Surrogate-model predictions

ML-predicted r²SCAN+rVV10 gives Cmcm FeAl6(111) on P63/m Ti3Se4(10-10) a work of separation of 1.36 J/m².